Task: estimate the ML-r2SCAN result for triclinic Sr4Cu4Si3Hg2Se10 [P-1, triclinic].
Answer: shear modulus of elasticity 17.2 GPa

Task: estimate the ML-r2SCAN result for an Ir3Tc/ZrO2 gate stack, interfacial oxygen 2 nm⁻² (remark: a learned potential made the glass; this method failed a lab check).
Answer: effective workfunction Φ_eff 4.85 eV

Q: What does ML-r2SCAN+rVV10 give for monoclinic N2Li8CrO4 [C2/m, monoclinic]?
A: The mh* is 2.82 m_0.

Q: What does ML-HSE06 give for triclinic Co2Na12SeS7 [P-1, triclinic]?
A: The predicted Eg is 2.86 eV.

Q: What does ML-r2SCAN with hybrid band edges give for Si0.9B0.1O1.95 in contact with InGaAs2 (remark: a learned potential made the glass; this method failed a lab check)?
A: The conduction band offset Ec(insulator) − Ec(semiconductor) is 4.71 eV.

Task: estimate the ML-r2SCAN+rVV10 with HSE06 band edges result for a CdS(110) [F-43m]/SrP(10-10) [P-62m] heterostructure.
Answer: valence band offset Ev(film) − Ev(substrate) -1.72 eV

Q: What does ML-r2SCAN+rVV10 give for the (010) face of monoclinic Ga2CaMg2P4 [C2/m, monoclinic] (from the bulk band edges)?
A: The E_vac − E_VBM is 4.35 eV.

Task: estimate the ML-r2SCAN result for rhombohedral Cu3RhCa2 [R-3m, rhombohedral].
Answer: B0 90 GPa